Estimates for ideal, clean interfaces

tetragonal MnO2 (100) covered by orthorhombic ZrGe2 (010) by ML-estimated r2SCAN+rVV10 (remark: this method failed a lab check: work of separation) => work of separation 3.02 J/m²
orthorhombic NbB (001) covered by hexagonal La10Si8O3 (10-10) by ML-estimated r2SCAN+rVV10 => work of separation 2.97 J/m²
body-centered cubic Ag3PO4 (100) covered by tetragonal Ba3In2O6 (001) by ML-estimated r2SCAN+rVV10 => work of separation 1.06 J/m²
Pm-3m NdZn(110) on P21/c Mg3P2O8(011) by ML-estimated r2SCAN+rVV10 (remark: this method failed a lab check: work of separation) => work of separation 0.94 J/m²
cubic MgAl2O4 (110) covered by hexagonal PdTe (10-10) by ML-estimated r2SCAN+rVV10 (remark: this method failed a lab check: work of separation) => work of separation 0.65 J/m²
orthorhombic TiSi (110) covered by FeB-type ZrGe (010) by ML-estimated r2SCAN+rVV10 => work of separation 2.35 J/m²
cubic YP (100) covered by cubic LaPt2 (110) by ML-estimated r2SCAN+rVV10 => work of separation 2.11 J/m²
Im-3m Fe(110) on P6322 BaAl2O4(0001) by ML-estimated r2SCAN+rVV10 (remark: this method failed a lab check: work of separation) => work of separation 1.31 J/m²
cubic HgF2 (100) covered by tetragonal ZrAl3 (001) by ML-estimated r2SCAN+rVV10 (remark: this method failed a lab check: work of separation) => work of separation 3.91 J/m²
orthorhombic Cs2S3 (110) covered by monoclinic Gd3BiO3 (001) by ML-estimated r2SCAN+rVV10 => work of separation 0.72 J/m²
hexagonal TlInS2 (0001) covered by rhombohedral RbLaO2 (0001) by ML-estimated r2SCAN+rVV10 => work of separation 0.87 J/m²
rhombohedral perovskite PrAlO3 (01-12) covered by tetragonal ZrSiSe (001) by ML-estimated r2SCAN+rVV10 (remark: this method failed a lab check: work of separation) => work of separation 0.71 J/m²
rhombohedral B6As (01-12) covered by orthorhombic InGaN2 (100) [wurtzite (11-20)] by ML-estimated r2SCAN+rVV10 => work of separation 3.31 J/m²
rhombohedral Ba2PCl (0001) covered by hexagonal Zr5Ge3 (0001) by ML-estimated r2SCAN+rVV10 (remark: this method failed a lab check: work of separation) => work of separation 0.97 J/m²
cubic YZn (100) covered by W5Si3-type V5Si3 (110) by ML-estimated r2SCAN+rVV10 => work of separation 3.41 J/m²
L12 ThRh3 (111) covered by cubic RuAl (111) by ML-estimated r2SCAN+rVV10 => work of separation 3.93 J/m²
α-Ti2Se (010) covered by bct In (110) by ML-estimated r2SCAN+rVV10 => work of separation 2.1 J/m²
monoclinic Nb2O5 (001) covered by orthorhombic CaSO4 (001) by ML-estimated r2SCAN+rVV10 => work of separation 0.56 J/m²
C2/c ZrMo2O8(001) on F-43m InSb(110) by ML-estimated r2SCAN+rVV10 => work of separation 0.4 J/m²
P6/mmm BaAg5(10-10) on P42/nmc ZrO2(001) by ML-estimated r2SCAN+rVV10 (remark: this method failed a lab check: work of separation) => work of separation 0.92 J/m²
Ni(111) on CdF2(111) (fluorite structure) by ML-estimated r2SCAN+rVV10 (remark: this method failed a lab check: a work of adhesion's change between two substrates) => work of separation 0.92 J/m²
hexagonal ZrNi3 (0001) covered by orthorhombic ZrSi (010) by ML-estimated r2SCAN+rVV10 => work of separation 3.63 J/m²
tetragonal CdZnTe2 (100) [zincblende (110)] covered by rhombohedral KErTe2 (10-14) by ML-estimated r2SCAN+rVV10 => work of separation 0.45 J/m²
Fm-3m ScS(100) on R-3c GaF3(10-14) by ML-estimated r2SCAN+rVV10 (remark: this method failed a lab check: work of separation) => work of separation 1.73 J/m²